Calculated results with some random noise added

Formula & System & Theory & Remark & 0/-1 charge-state transition energy above the VBM [eV] \\
\hline
monoclinic HfO2 & F substituting for O directly beside the Hf vacancy & approximate HSE06 & the host may rearrange around F_O–v_Hf(0); the host may rearrange around F_O–v_Hf(-1) & 1.72 \\